Estimates for ideal, clean interfaces

At the ML-predicted r2SCAN+rVV10 level, hexagonal K3Sb (0001) on a cubic Na2S (111) substrate shows a work of separation of 0.31 J/m².
According to ML-predicted r2SCAN+rVV10, tetragonal SnO (001) on a PbFCl-type NdOCl (001) substrate has a work of separation of 0.18 J/m².
At the ML-predicted r2SCAN+rVV10 level, hexagonal Pt2Ge (10-10) on a cubic PbSe (100) substrate (remark: this method failed a lab check: work of separation) shows a work of separation of 1.2 J/m².
According to ML-predicted r2SCAN+rVV10, 1T'-MoTe2 (001) on a hexagonal YB2 (11-20) substrate has a work of separation of 1.05 J/m².
At the ML-predicted r2SCAN+rVV10 level, tetragonal Nb4O5 (201) on a tetragonal Sn (101) substrate shows a work of separation of 1.37 J/m².
According to ML-predicted r2SCAN+rVV10, pyrite-type PdAs2 (110) on an orthorhombic BaZnF4 (010) substrate (remark: this method failed a lab check: work of separation) has a work of separation of 0.46 J/m².
According to ML-predicted r2SCAN+rVV10, pyrochlore Bi2Ir2O7 (110) on an AlB2-type YSi2 (10-10) substrate has a work of separation of 3.06 J/m².
At the ML-predicted r2SCAN+rVV10 level, hexagonal TiB2 (0001) on a tetragonal CuInS2 (101) substrate (remark: this method failed a lab check: work of separation) shows a work of separation of 3.73 J/m².
At the ML-predicted r2SCAN+rVV10 level, SiO2 (101) [P4_12_12] on a hexagonal perovskite Ba5Nb4O15 (0001) substrate shows a work of separation of 0.95 J/m².
According to ML-predicted r2SCAN+rVV10, cubic BaSe (100) on a rhombohedral GaBO3 (10-11) substrate has a work of separation of 1.09 J/m².
At the ML-predicted r2SCAN+rVV10 level, hexagonal Ru (10-11) on an orthorhombic MoP2 (010) substrate shows a work of separation of 3.73 J/m².
At the ML-predicted r2SCAN+rVV10 level, Fm-3m Au(111) on P-6m2 MoP(10-11) shows a work of separation of 2.45 J/m².